Values estimated by a neural network for real and hypothetical materials (not simulated directly).

| Compound | Functional | Remark | Density [g/cm³] |
|---|---|---|---|
| Ni79Al15B6 glass (at.%) | ML-r²SCAN | a learned potential made the glass | 7.88 |
| amorphous (In2O3)0.603(SnO2)0.182(GeO2)0.165(La2O3)0.05 | ML-r2SCAN+rVV10 | a learned potential made the glass | 6.59 |
| amorphous (Al2O3)0.319(Nb2O5)0.163(ZrO2)0.311(HfO2)0.207 | ML-r2SCAN+rVV10 | a learned potential made the glass | 5.13 |
| amorphous (SiO2)0.516(MgO)0.385(Y2O3)0.066(B2O3)0.033 | ML-r2SCAN+rVV10 | a learned potential made the glass | 3.03 |
| amorphous Al10Sn8Sb4Te78 (at.%) | ML-r2SCAN+rVV10 | a learned potential made the glass | 5.57 |
| amorphous Hf88Te12 oxynitride with 29% N | ML-r2SCAN+rVV10 | a learned potential made the glass | 9.29 |
| amorphous Sn29Al5Ge30Te36 (at.%) | ML-r2SCAN+rVV10 | a learned potential made the glass | 5.67 |
| amorphous (Ga2O3)0.299(GeO2)0.507(Ta2O5)0.194 | ML-r2SCAN+rVV10 | a learned potential made the glass | 5.44 |
| amorphous Ga58Ge17S25 (at.%) | ML-r2SCAN+rVV10 | a learned potential made the glass | 4.66 |
| amorphous Te85Pb7Bi5Si3 oxide | ML-r2SCAN+rVV10 | a learned potential made the glass | 5.88 |
| amorphous (TiO2)0.58(HfO2)0.284(Al2O3)0.136 | ML-r2SCAN+rVV10 | a learned potential made the glass | 5.37 |
| amorphous Ge18Si32Te50 (at.%) | ML-r2SCAN+rVV10 | a learned potential made the glass | 4.53 |
| amorphous Si57Nb26Te17 oxide | ML-r2SCAN+rVV10 | a learned potential made the glass | 3.35 |
| Ca67Cu18Ti15 glass (at.%) | ML-r²SCAN | a learned potential made the glass | 2.27 |
| amorphous Ge18As51Se31 (at.%) | ML-r2SCAN+rVV10 | a learned potential made the glass | 4.61 |
| Co54Hf9B21P16 glass (at.%) | ML-r²SCAN | a learned potential made the glass | 8.66 |